Estimates, from a fitted model

For each compound: ML-estimated thermal conductivity κ [W/m·K]; ML-estimated bulk modulus B [GPa]
Ga0.21Al0.21Bi2Se3 | 0.53 42.1
PbBiBaS3F | 0.71 38.2
CdP | 2.34 66
ErMg4B3O10 | 3.46 139
Nb2Cu4S9 | 4.04 27.7
Zn3Al2Si3O12 | 3.86 179
CrAs2 (chromium diarsenide) | 6.4 121
Eu4GdB3O10 | 2.80 100
BiCuOCl2 | 0.79 51
RhBr3 | 1.96 23.5
In2Ca3As4 [#15] | 1.79 50.1
CoCa3CsCl9 | 0.97 22.7
SbAgO2 | 1.34 41.8
CoLi3O3 | 3.73 81
GaSb0.8N0.2 | 4.96 69
Nb3As2Te5 | 3.79 102
Ti5InSb2 | 4.52 112
SeF4 (selenium(IV) fluoride) | 1.28 10.8
AgCdS2 [#164] | 1.21 60
NiCrO2 | 43.8 170
Zn3P2As2Hg3 | 1.21 60
InNiPd | 29.3 144
TbBa4B3O10 | 1.49 76
TiTe1.4Se0.6 | 4.69 33.0